Machine-learning estimates for materials that may not exist (not calculations).

triclinic N16H9ClO4 (P-1, No. 2) by ML-r²SCAN+rVV10 => average volume per atom 9.73 Å³/atom